{"formula": "Sn2YLuBaSe", "sg": "Cmc2_1, orthorhombic", "xc": "ML-r²SCAN", "E_form [eV atom⁻¹]": -1.25}
{"formula": "Ca2Th2Ge3", "sg": "I213", "xc": "ML-r²SCAN", "E_form [eV atom⁻¹]": -0.75}